According to ML-r²SCAN+U, Mg2OF3 [Imma] has an estimated energy gap of 4.19 eV.